## B₂MgS₄ (space group R3̄m, no. 166)
ML-r²SCAN+rVV10 results
hole effective mass: 1.3 mₑ

## MgPo(NO₃)₂ (space group R3̄, no. 148)
ML-DFT-r2SCAN results
hole effective mass: 3 mₑ

## C₆H₂KN₃O₇ (space group P1̄, no. 2)
ML-r²SCAN+rVV10 results
hole effective mass: 9 mₑ

## BaYAuTe3 (space group P21/m)
ML-r²SCAN+rVV10 results
hole effective mass: 0.5 mₑ

## copper mercury zinc bromide CuHgZnBr₅ (space group P1, no. 1)
ML-r²SCAN+rVV10 results
hole effective mass: 4 mₑ

## barium gold plutonium selenide BaAuPuSe₃ (space group Cmcm, no. 63)
ML-r²SCAN+rVV10 results
hole effective mass: 1.1 mₑ

## Al5CdSb15S (space group P21)
ML-r²SCAN+rVV10 results
hole effective mass: 0.5 mₑ

## CaNiTeO4 (space group Imma)
ML-r²SCAN+U results
hole effective mass: 2.5 mₑ